If I recall correctly, Ba2YNbS6 has an ML-estimated effective electron mass of 0.403 m_e.